Estimates from a network trained on simulations (not first-principles results)

Crystal	Space group	Theory	Result
Mg3TaGaNi3P3	#11	ML-r2SCAN	interband imaginary permittivity ε″ at 1.5 eV 17.4
Ho2AlB8Rh2	#129	ML-r2SCAN	CIE 1976 lightness 73.8
C14H10BrPa3O3	P1	ML-r2SCAN+rVV10	cohesive energy Ec 5.89 eV atom⁻¹
C5H5LaO4	#14	ML-r2SCAN + SOC	r2SCAN gap with SOC 4.17 eV
RbAuTe	#51	ML-r2SCAN	predicted electronic band gap Eg with SOC included 1.09 eV
Cd3BeTe4	#121	ML-r2SCAN+rVV10 and r2SCAN	maximum piezoelectric energy-harvesting figure of merit (FOM) 0.04 GPa
Sr2IrSi8O20	I422	ML-PBE0	predicted Eg (direct) 4.14 eV
Rb8Sb2S	#71	ML-r2SCAN + SOC	magnitude of the valence-band spin splitting 0.00 meV